Provenance: each value below was estimated by a machine-learned model emulating the named method, and none was calculated or measured. Some random noise has been added.

In ML-estimated HSE06 hybrid DFT, the binding energy (positive if they attract) (between neutral defects) associated with the Y_Si–Al_Si complex in zincblende SiGe (ordered alloy) is 0.3 eV.
The ML-estimated r2SCAN+rVV10 data give the film-substrate work of separation (including relaxation, with the impurity remaining on the surface where it is more stable) for the Au(111)/NbC(110) (rock salt structure) junction incorporating S at 5.0 atoms per nm² (remark: this method has passed no lab check, and failed one on pairs that react) as about 0.8 J m⁻².
The value we adopt for the ML-estimated HSE06 hybrid DFT binding energy (positive if they attract) (between neutral defects) of the Hf_i–P_Al center in rhombohedral perovskite LaAlO3 is 1.9 eV.
In the ML-estimated HSE06 hybrid DFT description of P on Si's site next to W on Ge's site in zinc-blende SiGe (F-43m, an ordered alloy), the complex binding energy (isolated defects minus complex) for neutral pair from neutral constituents is 1.5 eV.
The ML-estimated HSE06 hybrid DFT prediction for the total cluster binding energy of the dopant-decorated vacancy CGaV in Ge (remark: all defects neutral) is about 0.7 eV.
If you need the binding energy (positive if they attract) (between neutral defects) for the F(N)-Na(i) complex in h-BN (P6_3/mmc), ML-estimated HSE06 hybrid DFT gives 2.8 eV.
Property: Eb for neutral defects (positive if bound); system: Bi on Al's site next to interstitial Zn in rhombohedral perovskite LaAlO3; ML-estimated HSE06 hybrid DFT value: 0.52 eV.
At the ML-estimated HSE06 hybrid DFT level, the binding energy (energy cost of separating the pair) for neutral defects for O on Sb's site next to interstitial Cu in zinc-blende GaSb (F-43m) is 1.1 eV.
ML-estimated r2SCAN+rVV10 | an overlayer of NiAl(110) on VSi-terminated V$_{3}$Si(001) (A15 structure) with P impurities at 9.2e14 cm⁻² at the buried interface (remark: this method has passed no lab check, and failed one on pairs that react) | relaxed work of separation (impurity left on the energetically preferred surface) | 1.8 J m⁻²
When interstitial Cu at the interface that SiGe(001) forms with Au (remark: an idealized interface) is treated with ML-estimated r2SCAN meta-GGA, the interfacial segregation energy (energy at the preferred interface site, taking the semiconductor interior as zero) is -1.8 eV.
When an extra Zr atom between lattice sites located at the Si(001)/Be$_{5}$Au boundary (remark: an idealized interface) is treated with ML-estimated r2SCAN meta-GGA, the segregation energy (dopant energy at the best interface site minus that inside the semiconductor) is -1.78 eV.
